# Estimates from a network trained on simulations for possibly hypothetical materials

the K2PdCl4(001)/CaCl2(010) interface was studied in ML-r2SCAN+rVV10 with HSE06 band edges, where its conduction offset (film less substrate) equals -1.0 eV.
LuWN2 [P-1] was studied in ML-r2SCAN, where its universal anisotropy index equals 0.19.
LiFe3Ni3SiC3 [Amm2, orthorhombic] was studied in ML-r2SCAN, where its Young's modulus equals 221 GPa.
Within ML-r2SCAN, Rh5CuC4 [C2/m] is found to have a resistivity times mean free path along best axis of 11 ×10⁻¹⁶ Ω m².